Rough figures, taken from calculations and perturbed at random.

For the conduction offset (film less substrate) of R-3c ScBO3(10-14) on P-31m Li2ZrF6(10-10), approximate r2SCAN+rVV10 with HSE06 band edges yields about 0.3 eV.
The approximate DFT-r2SCAN data give the segregation energy (from the interior of Si0.5Ge0.5) for Ga in place of Ge or Si at the interface of Si0.5Ge0.5 on Si(110) (1.19×10¹⁴ per cm²) (remark: the alloy is an ordered stand-in) as about 0.03 eV.
The value we adopt for the approximate DFT-HSE06 migration barrier (along [0 0 1]) of bromine diffusing interstitially in β-Si3N4 (q=-1) is about 0.05 eV.
The energy relative to the main interface site (in place of Ga, in the interior of In0.5Ga0.5As) for a substitutional B impurity (Ga or In site) at the In0.5Ga0.5As/InP(001) interface (1.43×10¹⁴ cm⁻²), according to approximate DFT-HSE06, is 0.18 eV.
For strontium incorporated on the hafnium sublattice paired with lutetium incorporated on the hafnium sublattice in baddeleyite-type HfO2 (remark: the host may rearrange around Lu_Hf–Sr_Hf(+2); the host may rearrange around Lu_Hf–Sr_Hf(0)), the transition level above valence band (+2/0) expected from approximate PBE0 is 0.46 eV.
In the case of Co in Cu at 550 K, the free energy of segregation to grain boundaries from approximate DFT-r2SCAN is about -0.08 eV.
Within the approximate r2SCAN+rVV10 with HSE06 band edges approximation, the electron barrier from the lower sheet into the upper for 1L-PbO/1L-BN takes the value -0.60 eV.
The short answer is that the approximate DFT-HSE06 binding energy (positive if they attract) (between neutral defects) for an interstitial hydrogen atom paired with a hafnium monovacancy in m-HfO2 (remark: the host may rearrange around v_Hf–H_i(0); the host may rearrange around v_Hf(0)) is about 5.57 eV.
